Estimates from a network trained on simulations for materials that may not exist:

Formula; Symmetry; Theory; Result
HfRu4Bi; F-43m; ML-r²SCAN; ε2^inter(3 eV) 20
Er2PdSN2O4; P21/c; ML-r²SCAN; highest polar longitudinal optical phonon frequency 1292 cm-1